Approximate values: calculated results with some random noise added.

For P on Si's site next to a vacancy of Si in beta-Si3N4 (P63/m) (remark: the host may rearrange around P_Si–v_Si(0); the host may rearrange around P_Si–v_Si(-1); P_Si–v_Si can rearrange into a lower defect), approximate PBE0 gives the transition level above valence band (0/-1) as about 1.73 eV.
For the C(N)-V(B) complex in h-BN (P6_3/mmc, #194) (remark: C_N–v_B(+2) can rearrange into a lower defect; C_N–v_B(+1) can rearrange into a lower defect; C_N–v_B can rearrange into a lower defect), the approximate DFT (r2SCAN) transition level above valence band (+2/+1) is about 1.13 eV.
At the approximate PBE0 level, the transition level above valence band (+3/+1) for the P(Ge)-V(O) complex in α-quartz GeO2 (P3_121, #152) (remark: P_Ge–v_O(+3) has rearranged away from the named sites; P_Ge–v_O(+3) may not be converged) is about 3.07 eV.
The transition level above valence band (+2/0) for the C(O)-La(Hf) complex in baddeleyite-type HfO2, according to approximate DFT (r2SCAN), is about 2.1 eV.
Approximate hybrid DFT (HSE06) puts the transition level above valence band (0/-2) for V(Zr) in zircon (ZrSiO4) (remark: the host may rearrange around v_Zr(0)) at about 1.05 eV.
For the transition level above valence band (-1/-2) of the Y(Zr)-Y(Zr) complex in zircon (ZrSiO4), approximate PBE0 yields 1.19 eV.
As for the C(O)-V(O) complex in HfO2 (Pca2_1, #29) (remark: the host may rearrange around C_O–v_O(+6); C_O–v_O(+6) may not be converged), the transition level above valence band (+6/+3) with approximate hybrid DFT (HSE06) comes out at about 2.73 eV.
Approximate PBE0 puts the transition level above valence band (-1/-2) for the Ge(Si)-Mg(Si) complex in low quartz (SiO2) at 3.10 eV.
The approximate hybrid DFT (HSE06) data give the transition level above valence band (+2/+1) for the H(i)-O(i) complex in A-La2O3 as 0.43 eV.
With exchange and correlation described by approximate DFT (r2SCAN), the transition level above valence band (0/-2) for the Si(Hf)-Sr(Hf) complex in ferroelectric orthorhombic HfO2 (remark: the host may rearrange around Si_Hf–Sr_Hf(0)) is 0.72 eV.
Property: transition level above valence band (+1/-1); system: interstitial H next to interstitial O in β-Ga2O3 (C2/m); approximate DFT (r2SCAN) value: about 1.25 eV.
Q: What is the approximate hybrid DFT (HSE06) transition level above valence band (+1/0) for Mg on Zn's site next to interstitial O in InGaZnO4 (P2/m, an ordered alloy)? A: 0.8 eV.
Result for Ti on Si's site next to a vacancy of C in 4H-SiC (P63mc), approximate hybrid DFT (HSE06) level, transition level above valence band (0/-1): 1.89 eV.
The entry for the Ge(Y)-Ge(Y) complex in cubic Y2O3 (Ia-3, #206) (remark: some electrons of Ge_Y–Ge_Y(-4) may be the host's own; the host may rearrange around Ge_Y–Ge_Y(-4)) records the approximate DFT (r2SCAN) transition level above valence band (-2/-4) as 4.40 eV.
For the Ta(Hf)-H(i) complex in HfZrO4 (Pc, #7, ordered alloy structure), the transition level above valence band (+2/0) expected from approximate hybrid DFT (HSE06) is about 3.32 eV.
For the C(N)-V(B) complex in c-BN (remark: C_N–v_B(-3) may not be converged; C_N–v_B can rearrange into a lower defect), the transition level above valence band (-2/-3) expected from approximate hybrid DFT (HSE06) is about 4.04 eV.
For the As(C)-C(i) complex in cubic diamond (C), the transition level above valence band (+2/+1) at the approximate hybrid DFT (HSE06) level of theory is 0.04 eV.
